Calculated results with some random noise added

formula; case; functional; remark; result
wurtzite GaN; vacancy on the N site beside substitutional C on the Ga sublattice; approximate HSE06; C_Ga–v_N can rearrange into a lower defect; transition level below conduction band (+4/+2) 2.85 eV
α-Al2O3; Cl_O-H_i pair; approximate HSE06; -; +2/0 level below the conduction band minimum 2.97 eV